* a-Al0.74Si0.17Mg0.09Ox: an ML model of a learned potential ρ 2.8 g/cm^3
* tetragonal NiZnAl2 [P4/mmm]: ML-r2SCAN shear modulus G 51 GPa